Calculated results with some random noise added

- alpha-Al2O3 [R-3c], Ca on Al's site next to Si on Al's site: approximate DFT-HSE06 transition level below conduction band (+1/0) 7.88 eV